compound, space group, case, functional, result
Rb2YPuZn2Te5S, P312, -, ML-r2SCAN+rVV10, hole eff. mass 1.05 mₑ
CdCu(NbO4)(OH), Pnma, -, ML-r2SCAN+U, hole eff. mass 5.6 mₑ
BaSnS3 (barium tin sulfide), Cmc2_1, -, ML-r²SCAN, hole eff. mass 1.05 mₑ
C16H14O6Zn, P21, -, ML-r2SCAN+rVV10, hole eff. mass 8.2 mₑ
Cs24Ba3MgCl32 (cesium barium magnesium chloride), P1, -, ML-r2SCAN+rVV10, hole eff. mass 15.7 mₑ
Ca2(AsO4)Cl, Cm, -, ML-r²SCAN, hole eff. mass 4.2 mₑ
Se20H15NO, P-1, -, ML-r2SCAN+rVV10, hole eff. mass 4.2 mₑ
Pu3BiH6S2N3O4, Pma2, -, ML-r2SCAN+rVV10, hole eff. mass 3.6 mₑ
Li6ScGa2P3O3, P21, -, ML-r²SCAN, hole eff. mass 0.66 mₑ
AgInSnSe4, I-4, -, ML-r²SCAN, hole eff. mass 0.83 mₑ
Cs7Rb12TlW7Se32, P-1, -, ML-r2SCAN+rVV10, hole eff. mass 7.6 mₑ
Sr2PrCu2AlO7, Ima2, -, ML-r²SCAN, hole eff. mass 0.65 mₑ
YMgAlGeO6, Ibca, -, ML-r²SCAN, hole eff. mass 4.2 mₑ
Hf2V6H4S2O23, P1, -, ML-r2SCAN+rVV10, hole eff. mass 12.2 mₑ
Rb2SrAs2O6, C2/m, -, ML-r²SCAN, hole eff. mass 1.90 mₑ
Hg3SeS2, Cmcm, carriers: holes, "ML-HSE06 with spin-orbit coupling where it matters, averaged at 300 K, over all directions", avg. m_h* at the HSE06 level 0.67 mₑ
K2PbW3O12, R-3m, -, ML-r²SCAN, hole eff. mass 2.75 mₑ
Y12GeP3Pd2S28, P-1, -, ML-r²SCAN, hole eff. mass 9.4 mₑ
CdF2·2H2O, I-4m2, -, ML-r²SCAN, hole eff. mass 3.03 mₑ
TmBi2O4Cl, P4/mmm, -, ML-r²SCAN, hole eff. mass 1.07 mₑ
Ba3Mg2As2F4, I4/mmm, -, ML-r²SCAN, hole eff. mass 0.80 mₑ
Ba2Y3Si2O8F5, Pba2, -, ML-r²SCAN, hole eff. mass 9.9 mₑ
Cs2NaCo(CN)6 (dicesium sodium hexacyanocobaltate), P2_1/c, -, ML-r²SCAN, hole eff. mass 16.2 mₑ
CuCaF4 (copper calcium fluoride), R-3m, -, ML-r²SCAN, hole eff. mass 18.2 mₑ